Estimated by a model fitted to DFT

{"compound": "HfO2", "space_group": "Pca21", "system": "C on O's site next to interstitial vanadium (V, which isn't a vacancy)", "method": "ML-predicted HSE06 hybrid DFT", "remark": "shallow levels aren't counted", "transition level above valence band (+8/+7) [eV]": 1.94}
{"compound": "4H-SiC", "system": "Ag on Si's site next to S on C's site", "method": "estimated HSE06", "remark": "shallow levels aren't counted", "distance of the +1/0 level below the conduction band [eV]": 2.42}